- lanthanum indium silicide (LaIn4Si) (No. 65): ML-DFT-r2SCAN predicted band gap 0.00 eV
- CrMnAl24 (C2/m): ML-DFT-HSE06 predicted band gap 0.00 eV
- tetragonal Hf2Si (001)/orthorhombic PdSe2 (001) stack: ML-r2SCAN+rVV10 (remark: this method failed a lab check) work of separation 3.40 J/m²
- lithium cerium yttrium selenide (Li4CeY3Se8) (No. 166): ML-DFT-HSE06 predicted band gap 2.30 eV
- lanthanum yttrium scandium oxide (La3Y2Sc3O12) (No. 230), (110)-oriented surface: ML-DFT-r2SCAN surface energy 1.50 J/m2
- Er5Si3/Si (111), with interfacial Pt: ML-DFT-r2SCAN interface energy -0.24 J/m²
- B solute in Au at 550 K: ML-DFT-r2SCAN free energy of segregation to grain boundaries -0.25 eV
- PbLuBi3Si3O13 (C2/m): ML-DFT-r2SCAN hole mass 3.3 m_e
- Pt (111) coating on La-terminated La2SiO5 (010): ML-r2SCAN+rVV10 (remark: this method failed a lab check) work of separation 1.07 J/m²
- CsFeSiO4 (Pna21): ML-r2SCAN+U shear modulus 21.2 GPa
- a-Se0.69Mg0.27Ag0.04: ML-r2SCAN+rVV10 (remark: a learned potential made the glass) density 4.29 g/cm³
- ZrSiSe contact to 1L SnSe2: ML-r2SCAN+rVV10 unrelaxed work of separation 0.25 J/m²
- ordered SrYAl0.5In0.5 (No. 166): ML-r2SCAN+rVV10 plasma frequency 1.60 eV
- amorphous Si71Al15Sc14 oxide: ML-DFT-r2SCAN (remark: a learned potential made the glass) formation energy -3.03 eV/atom
- Hg2TcF6 (P-1): ML-DFT-r2SCAN predicted band gap 1.45 eV
- K2AgYBr4Cl2 (No. 139): ML-r2SCAN+rVV10 formation energy -1.87 eV/atom